# Surrogate-model predictions for real and hypothetical materials (not first-principles results)

Q: What does ML-r²SCAN+D4 give for RbS3(001) (P2_1/m)?
A: The ionization potential is 4.32 eV.

Q: What does ML-r2SCAN meta-GGA give for RbKNbF6 (P-31c)?
A: The static dielectric constant is 6.01.

Q: What does ML-r²SCAN+rVV10 give for Na4TeI2 (I4/mmm)?
A: The bulk modulus is 16.7 GPa.

Q: What does ML-r²SCAN+rVV10 with HSE06 band edges give for a tetragonal In(101) contact on cubic Li3NbO4(100) (remark: this method failed a lab check)?
A: The electron barrier is 1.24 eV.

Task: estimate the ML-r2SCAN meta-GGA result for Ba3MgPt2O9 (P-3m1).
Answer: formation energy -1.98 eV per atom

Task: estimate the ML-HSE06 hybrid DFT result for Rb2Ra2CaH8(01-12) (P-3m1) (from the bulk band edges).
Answer: ionization potential 4.42 eV

Task: estimate the ML-r2SCAN meta-GGA result for RbAgCO3 (R3) (at 300 K).
Answer: isotopically pure lattice thermal conductivity 0.82 W/(m K)

Task: estimate the ML-r2SCAN meta-GGA result for Al/Si site exchange in Sr3Al3SbSi2O14 (P321) (charge: 0).
Answer: energy to exchange two nearby atoms 1.11 eV

Task: estimate the ML-optB86b-vdW result for ZnSb4Te7 (P-3m1).
Answer: formation energy -0.13 eV per atom

Q: What does ML-r²SCAN+rVV10 give for a Ru(11-20) contact to single-layer MoSSe (Se side down)?
A: The unrelaxed work of separation is 1.75 J/m².

Q: What does an ML model of a dielectric-dependent hybrid + spin-orbit coupling give for BiAlxSc1−xO3 (x = 0.25)/CaSnO3, (001) orientation, at the in-plane lattice constant of LaScO3 (remark: this method failed a lab check)?
A: The hole barrier from the first layer into the second is 1.48 eV.

Q: What does ML-r²SCAN+rVV10 give for glassy In0.75Sn0.16La0.09O1.58 (remark: a learned potential made the glass)?
A: The formation energy is -1.95 eV/atom.